monoclinic Sm2(N2O6)(NO3)4 [P21/c]; ML-r2SCAN shifted to the HSE06 gap; absorption coefficient at 589 nm from direct transitions 0 per μm
monoclinic Rb2HfAlTe4 (rubidium hafnium aluminum telluride) [P21]; ML-r2SCAN shifted to the HSE06 gap; absorption coefficient at 589 nm from direct transitions 4 per μm
monoclinic Cu2MnF6 (copper manganese fluoride) [P21/c]; ML-r2SCAN+U shifted to the HSE06 gap; absorption coefficient at 589 nm from direct transitions 0 per μm
monoclinic Tl3GdBr6 (thallium gadolinium bromide) [C2]; ML-r2SCAN+rVV10 shifted to the HSE06 gap; absorption coefficient at 589 nm from direct transitions 0 per μm